The numbers that follow are not calculations or measurements: all are machine-learned estimates of what the specified method would give. Some random noise has been added.

As for Cd(0001) in contact with β-gallia-type Al<sub>2</sub>O<sub>3</sub>(100) across an interface containing an amount of Si equivalent to 0.92 ML (remark: this method failed a lab check: a work of adhesion's change between two substrates), the relaxed adhesion energy (work per area to split the interface, minimized over which surface keeps the impurity) with surrogate r²SCAN+rVV10 comes out at 0.5 J m⁻².
In surrogate r2SCAN, the relaxed interfacial work of separation associated with the Pt(001)/PdCoO<sub>2</sub>(01-12) stack with S at an areal density of 11.6 nm^-2 between the layers (remark: not checked against measurements) is 0.7 J m⁻².
For an interface holding B impurities at 6.1e14 cm⁻² between Al(001) and TaSi<sub>2</sub>(11-21) (remark: not checked against measurements), we find the surrogate r2SCAN film-substrate work of separation (including relaxation, with the impurity remaining on the surface where it is more stable) to be 2.1 J m⁻².
The separation energy per unit area (after relaxation, impurity kept on the side that minimizes the energy) that surrogate r²SCAN+rVV10 assigns to Ti(0001) on AlF<sub>3</sub>(10-10) with a sheet density of 1.3e15 Cl atoms per cm² trapped beneath the film (remark: this method failed a lab check: a work of adhesion's change between two substrates) is 0.4 J m⁻².
For Ti-terminated TiB<sub>2</sub>(0001) covered first with an amount of Cl equivalent to 1/3 ML and then with Cu(111) (remark: this method has passed no lab check, and failed one on pairs that react), we find the surrogate r²SCAN+rVV10 relaxed film-substrate work of separation to be 0.4 J m⁻².
The entry for Cd(0001)/NiGe(111) with 1/3 ML of N between film and substrate (remark: this method has passed no lab check, and failed one on pairs that react) records the surrogate r²SCAN+rVV10 relaxed film-substrate work of separation as 1.1 J m⁻².
The surrogate r²SCAN+rVV10 functional places the relaxed interfacial work of separation for Cu(111) deposited over N at 11.6 atoms per nm² on MoSi-terminated Mo<sub>3</sub>Si(001) (remark: this method has passed no lab check, and failed one on pairs that react) at 2.03 J m⁻².
For an overlayer of Bi(0001) on polar orthorhombic hafnia-type HfO<sub>2</sub>(110) with 11.6 F atoms per square nanometre at the buried interface (remark: this method failed a lab check: a work of adhesion's change between two substrates), we find the surrogate r²SCAN+rVV10 work of separation to be 1.4 J m⁻².
For Ir(111)/V-terminated VB<sub>2</sub>(0001) with 13.0 Cl atoms per square nanometre between film and substrate (remark: not checked against measurements), surrogate r2SCAN gives the relaxed interfacial work of separation as about 0.0 J m⁻².
